# Machine-learning estimates (not simulated directly)

| crystal | symmetry | system | theory | remark | result |
|---|---|---|---|---|---|
| Li-doped Co at 800 K | - | - | ML-r2SCAN | - | GB segregation free energy -0.23 eV |
| orthorhombic Fe2Ag2TeSe3 | No. 63 | vacant tellurium site | ML-HSE06 | further charges may be stable | (-1/0) CTL above the VBM 0.88 eV |
| rhombohedral Tl6BrO12 | No. 148 | - | ML-r2SCAN | - | electron-phonon resistivity at 300 K 31.0 μΩ cm |
| monoclinic BiY2Tl3S6 | No. 12 | - | ML-r2SCAN+rVV10 | - | estimated bandgap 1.33 eV |
| trigonal Hf6Rb2P3Te6 | No. 162 | - | ML-r2SCAN+rVV10 | - | modulus of rigidity 28.6 GPa |
| V(110) on HfN(001) (rock salt structure) | - | - | ML-r2SCAN+rVV10 | this method failed a lab check | reversible work per unit area to separate the interface into two free surfaces 3.55 J m⁻² |
| single-layer SnSe/PtTe interface | - | - | ML-r2SCAN+rVV10 | - | work per unit area to rigidly separate the interface 0.42 J m⁻² |
| tetragonal TiBa2O4 | No. 139 | (1 1 2) face | ML-r2SCAN+rVV10 | - | VBM depth below vacuum 4.42 eV |